Values estimated by a neural network for known or invented materials (not calculations)

Calculations on monolayer BiOCl on ZrSiTe with ML-r²SCAN+rVV10 yield an unrelaxed work of separation W<sub>sep</sub> of 0.20 J m⁻².
Calculations on monolayer SnS/Pt<sub>3</sub>Sn(111) with ML-r²SCAN+rVV10 yield an unrelaxed work of separation W<sub>sep</sub> of 1.67 J m⁻².
With ML-r²SCAN+rVV10, we obtain for monolayer arsenene/Pb(111) an unrelaxed work of separation W<sub>sep</sub> of 0.41 J m⁻².
Calculations on monolayer phosphorene/Sc(0001) with ML-r²SCAN+rVV10 yield an unrelaxed work of separation W<sub>sep</sub> of 4.81 J m⁻².
With ML-r²SCAN+rVV10, we obtain for monolayer PtSe<sub>2</sub>/Rh(111) an unrelaxed work of separation W<sub>sep</sub> of 1.84 J m⁻².
Calculations on monolayer MoSi<sub>2</sub>N<sub>4</sub>/RuO<sub>2</sub>(110) with ML-r²SCAN+rVV10 yield an unrelaxed work of separation W<sub>sep</sub> of 0.39 J m⁻².
With ML-r²SCAN+rVV10, we obtain for monolayer TiS<sub>3</sub>/NbC(100) an unrelaxed work of separation W<sub>sep</sub> of 0.84 J m⁻².
With ML-r²SCAN+rVV10, we obtain for monolayer PtS<sub>2</sub>/Ta(110) an unrelaxed work of separation W<sub>sep</sub> of 5.37 J m⁻².